LaAl0.25Ga0.75O3/Sr0.5Pb0.5TiO3 heterostructure, strained to LaAlO3 (001) | an ML model of a dielectric-dependent hybrid + spin-orbit coupling (remark: this method failed a lab check) | hole barrier from the first layer into the second: -1.31 eV